These calculated values have been blurred a little, so none is exact

approximate HSE06 gives the interstitial La atom [+3] in ZnSe [F-43m] (zinc-blende) a diffusion barrier (in all three dimensions) of 0.65 eV.